Estimated by a model fitted to DFT

We ran ML-predicted HSE06 on a tantalum–cadmium defect pair (Ta_Ti–Cd_Ti) in antiferrodistortive strontium titanium trioxide and found that its pairing energy (positive = bound) for (Cd_Ti-Ta_Ti)[1-] from Cd_Ti[2-] + Ta_Ti[1+] is 0.03 eV.
We ran ML-estimated HSE06 on a vacancy–tantalum defect pair (V_Si–Ta_Hf) in hafnon (hafnium(IV) silicate) and found that its pairing energy (positive = bound) for Fermi level in the middle of the gap is 2.06 eV.
We ran ML-HSE06 on a chromium–phosphorus defect pair (Cr_i–P_In) in bixbyite diindium trioxide in Ia-3 and found that its pairing energy (positive = bound) for (P_In-Cr_i)[1+] from P_In[0] + Cr_i[1+] is 1.63 eV.
When Te on O's site next to interstitial F in alpha-quartz SiO2 in P3221 is calculated with ML-estimated HSE06, the pairing energy (positive = bound) for (Te_O-F_i)[1-] from Te_O[0] + F_i[1-] is 0.92 eV.
We ran ML-estimated HSE06 on a phosphorus–lithium defect pair (P_O–Li_Be) in wurtzite beryllium monoxide in P63mc and found that its pairing energy (positive = bound) for Fermi level at the valence band maximum is 3.43 eV.
We ran ML-estimated HSE06 on a vacancy–iodine defect pair (V_O–I_O) in MgO (magnesium monoxide) in Fm-3m and found that its pairing energy (positive = bound) for (I_O-V_O)[2+] from I_O[1+] + V_O[1+] is 0.34 eV.
When Sb on Zr's site next to a vacancy of O in HfZrO4 in Pc (an ordered alloy) is calculated with ML-estimated HSE06, the pairing energy (positive = bound) for (Sb_Zr-V_O)[1+] from Sb_Zr[1+] + V_O[0] is 1.66 eV.
When a vacancy–tin defect pair (V_O–Sn_Al) in alpha-aluminum(III) oxide is calculated with ML-predicted HSE06, the pairing energy (positive = bound) for (Sn_Al-V_O)[1-] from Sn_Al[1-] + V_O[0] is 1.88 eV.
We ran ML-estimated HSE06 on Se on N's site next to a vacancy of N in h-BN in P63/mmc and found that its pairing energy (positive = bound) for Fermi level at the valence band maximum is -0.47 eV.
When a tin–phosphorus defect pair (Sn_Si–P_Si) in beta-trisilicon tetranitride is calculated with surrogate HSE06, the pairing energy (positive = bound) for Fermi level at the conduction band minimum is -1.33 eV.
We ran ML-estimated HSE06 on a nitrogen–molybdenum defect pair (N_O–Mo_Zr) in m-zirconium(IV) oxide and found that its pairing energy (positive = bound) for (Mo_Zr-N_O)[7+] from Mo_Zr[2+] + N_O[5+] is -1.69 eV.
When a niobium–nitrogen defect pair (Nb_Cd–N_Te) in zinc-blende cadmium(II) telluride is calculated with surrogate HSE06, the pairing energy (positive = bound) for (N_Te-Nb_Cd)[0] from N_Te[1-] + Nb_Cd[1+] is 0.56 eV.
We ran ML-HSE06 on Ag on La's site next to interstitial Na in hexagonal La2O3 in P-3m1 and found that its pairing energy (positive = bound) for Fermi level at the conduction band minimum is 0.53 eV.
We ran surrogate HSE06 on a cobalt–cobalt defect pair (Co_i–Co_i) in diamond cubic elemental silicon in Fd-3m and found that its pairing energy (positive = bound) for Fermi level in the middle of the gap is -0.26 eV.
When a strontium–carbon defect pair (Sr_Si–C_N) in sinoite (disilicon dinitride oxide) is calculated with ML-HSE06, the pairing energy (positive = bound) for (C_N-Sr_Si)[3+] from C_N[1+] + Sr_Si[2+] is 1.82 eV.
When Mn on Ga's site next to Mn on Ga's site in wurtzite GaN in P63mc is calculated with ML-estimated HSE06, the pairing energy (positive = bound) for Fermi level at the valence band maximum is -0.73 eV.